amorphous La42As24Te34 by ML-DFT (r2SCAN) (remark: a learned potential made the glass) → static dielectric constant 24
CdO5PSn (P-1) by ML-r²SCAN+U → shear modulus 37 GPa
(001)-oriented CoGa3V12 surface (Pmmm) by an ML model of the study of adsorption in HSE06 (starting from r²SCAN's structures) → adsorption energy of CO by HSE06 -3.2 eV
Ga6IrNi3Pt5 (Pm-3m) by ML-DFT (r2SCAN) → plasma frequency 4.7 eV
Ba6O7Sr (R-3) by ML-DFT (r2SCAN) → mean electron mass 0.6 electron masses
Nb4Sb7Si (Pm) by ML-DFT (r2SCAN) → plasma frequency 1.8 eV
amorphous Ti42Ca38Si20 oxide by ML-r²SCAN+rVV10 (remark: a learned potential made the glass) → density 3.3 g/cm³
a-Ge42Sb29S29 by ML-r²SCAN+rVV10 (remark: a learned potential made the glass) → formation energy 0.0 eV/atom
crystalline RhW on amorphous HfSiO4 with 2 O/nm² between them by ML-DFT (r2SCAN) (remark: a learned potential made the glass) → unrelaxed work of separation 1.5 J/m²
BiGaO3 (Pna21) by ML-r²SCAN, quasi-harmonic to first order → mean linear thermal expansion at 300 K by r2SCAN 10 10⁻⁶/K
Pm-3n Mo3Si(100) on Pca21 ZrO2(100), fit 2 by ML-r²SCAN+rVV10 (remark: this method failed a lab check) → work of separation 2.1 J/m²
Sr2V6FeO12 (Pc), (11-1) surface by ML-DFT (r2SCAN) → surface energy 1.2 J/m²
GaIrRhSc (Pmmm) by ML-DFT (r2SCAN) → shear modulus 85 GPa
Al4Mg5Ni6Sn5 (Fm-3m) by ML-DFT-PBEsol → energy of formation -0.3 eV per atom
Hf0.6Ta0.4O2.2/Ge interface by ML-r²SCAN with hybrid band edges (remark: a learned potential made the glass; this method failed a lab check) → electron barrier 2.2 eV
Al15Co17 (Fm-3m) by ML-DFT (r2SCAN) → shear modulus 126 GPa
Ba3Br3O18S4Sb3 (Pm), antisite O on the Br sublattice, growth conditions most conducive to defect formation by ML-r²SCAN with HSE06 band edges (remark: further charges may be stable) → formation energy with Fermi level in mid gap 0.5 eV
AuCrTe4 (P21/c) by ML-DFT (r2SCAN) → plasma frequency 1.4 eV
P-6m2 MoP(10-10) on Fm-3m Pt(110) by ML-r²SCAN+rVV10 (remark: this method failed a lab check) → work of separation 4.0 J/m²
Y2Au on F-terminated diamond(001) by ML-DFT (r2SCAN) → interface energy -3.1 J/m²
(001)-oriented B5Ta4V2W9 surface (Pm) by ML-DFT-PBEsol → work function 4.4 eV
MgNiFeRuO6 (R3) by ML-r²SCAN+U → hole mass 4 m_e
AgIn5S4Te4 (P-42m) by ML-HSE06 with spin-orbit coupling where it matters, averaged at 300 K, over all directions → mean hole mass in HSE06 0.8 mₑ
La9N9Pd3Zr7 (Cmcm) by ML-DFT (r2SCAN) → mean linear thermal expansion at 300 K 8 ppm/K